ML-r2SCAN+rVV10 with HSE06 band edges gives N on Te's site in SrTe (Fm-3m) (remark: further charges may be stable) a (0/−) thermodynamic transition level above the valence band edge of 0.93 eV.

ML-HSE06 hybrid DFT predicts that a S substitutional on O in BiY3O6 (C2, monoclinic) (remark: further charges may be stable) has a (0/−) thermodynamic transition level above the valence band edge of 3.10 eV.